Estimated by a model fitted to DFT

cubic Ge(110)/orthorhombic antiperovskite Sr₃SiO(100)
functional: surrogate r2SCAN+rVV10
work of separation: 1.8 J/m²

HfO₂(111) (baddeleyite type)–Au(111) interface
functional: surrogate r2SCAN+rVV10
remark: this method failed a lab check: a work of adhesion's change between two substrates
work of separation: 0.7 J/m²

trigonal V₆C₅(0001)/hexagonal Ta₂AlC(0001)
functional: surrogate r2SCAN+rVV10
work of separation: 6.5 J/m²

orthorhombic BaZnF₄(010)/tetragonal AgLaOS(001)
functional: surrogate r2SCAN+rVV10
work of separation: 0.4 J/m²

D022 NbGa₃(001)/orthorhombic BaPdS₂(010)
functional: surrogate r2SCAN+rVV10
remark: this method failed a lab check: work of separation
work of separation: 0.9 J/m²

cubic Ta₃Al₂C(110)/tetragonal Ti₃Ge(110)
functional: surrogate r2SCAN+rVV10
work of separation: 3.4 J/m²

tetragonal Ba₄Sb₂O(001)/monoclinic YTaO₄(001)
functional: surrogate r2SCAN+rVV10
work of separation: 0.9 J/m²

cubic PrB₆(111)/cementite-type Cr₃C(010)
functional: surrogate r2SCAN+rVV10
work of separation: 4 J/m²